ML estimates for real and hypothetical materials (not simulated directly)

With ML-r²SCAN with HSE06 band edges, we obtain for YZn on Ga2AsSb(001) (remark: this method failed a lab check) a barrier height ΦBn of -0.2 eV.